Task: estimate the ML-r2SCAN+rVV10 with HSE06 band edges result for BaSnO₃(100) (Pm3̄m) with a TbHg(110) (Pm3̄m) overlayer (remark: this method failed a lab check; 4f levels left out).
Answer: barrier height Φ_Bn -0.80 eV

Q: What does ML-r2SCAN+rVV10 with HSE06 band edges give for C2/m CuAl(11-2) on Pnma ScAlO3(100) (remark: this method failed a lab check)?
A: The barrier height Φ_Bn is 2.11 eV.

Task: estimate the ML-r2SCAN+rVV10 with HSE06 band edges result for GeTe(100) (Fm3̄m) with a HfSi(001) (Pnma) overlayer (remark: this method failed a lab check).
Answer: barrier height Φ_Bn 0.34 eV

Task: estimate the ML-r2SCAN+rVV10 with HSE06 band edges result for Ca₄Bi₂O(001) (I4/mmm) with a Ta₂C(0001) (P3̄m1) overlayer (remark: this method failed a lab check).
Answer: barrier height Φ_Bn 0.02 eV

Q: What does ML-r2SCAN+rVV10 with HSE06 band edges give for CaSc₂O₄(001) (Pnma) with a Ti₅Si₄(100) (P4₁2₁2) overlayer (remark: this method failed a lab check)?
A: The barrier height Φ_Bn is 1.13 eV.

Task: estimate the ML-r2SCAN+rVV10 with HSE06 band edges result for BaHBr(001) (P4/nmm) with a ScRh₃(100) (Pm3̄m) overlayer (remark: this method failed a lab check).
Answer: barrier height Φ_Bn 1.57 eV

Q: What does ML-r2SCAN+rVV10 with HSE06 band edges give for CaSe(100) (Fm3̄m) with a SrTl(111) (Pm3̄m) overlayer (remark: this method failed a lab check)?
A: The barrier height Φ_Bn is 0.61 eV.

Q: What does ML-r2SCAN+rVV10 with HSE06 band edges give for AgAlTe₂(110) (I4̄2d) with an YSi₂(101̄1) (P6/mmm) overlayer (remark: this method failed a lab check)?
A: The barrier height Φ_Bn is 1.08 eV.

Q: What does ML-r2SCAN+rVV10 with HSE06 band edges give for RbH(100) (Fm3̄m) with a Ti₂AlC(0001) (P6₃/mmc) overlayer (remark: this method failed a lab check)?
A: The barrier height Φ_Bn is 0.39 eV.

Task: estimate the ML-r2SCAN+rVV10 with HSE06 band edges result for Si₃N₄(101̄0) (P6₃/m) with a Zr₂Se(010) (Pnnm) overlayer, lattice match 2 (remark: this method failed a lab check).
Answer: barrier height Φ_Bn 3.19 eV

Q: What does ML-r2SCAN+rVV10 with HSE06 band edges give for Cd₂GeAs₄(100) (Pnma) with an ErAs(100) (Fm3̄m) overlayer, lattice match 3 (remark: this method failed a lab check; 4f levels left out)?
A: The barrier height Φ_Bn is 0.54 eV.

Task: estimate the ML-r2SCAN+rVV10 with HSE06 band edges result for SrZn₂P₂(0001) (P3̄m1) with a CoPt(001) (P4/mmm) overlayer (remark: this method failed a lab check).
Answer: barrier height Φ_Bn 0.58 eV

Task: estimate the ML-r2SCAN+rVV10 with HSE06 band edges result for SiO₂(001) (P4₁2₁2) with a TaRu(101) (P4/mmm) overlayer (remark: this method failed a lab check).
Answer: barrier height Φ_Bn 3.06 eV

Q: What does ML-r2SCAN+rVV10 with HSE06 band edges give for Pnma Ru4Si3(010) on Pmn21 Cu2HgSiS4(010) (remark: this method failed a lab check)?
A: The barrier height Φ_Bn is 0.55 eV.

Task: estimate the ML-r2SCAN+rVV10 with HSE06 band edges result for P63/mmc Ti3SiC2(0001) on Pnna SnWO4(010) (remark: this method failed a lab check).
Answer: barrier height Φ_Bn -0.01 eV

Q: What does ML-r2SCAN+rVV10 with HSE06 band edges give for NbBO₄(110) (I4₁/amd) with an YZn(110) (Pm3̄m) overlayer (remark: this method failed a lab check)?
A: The barrier height Φ_Bn is 0.43 eV.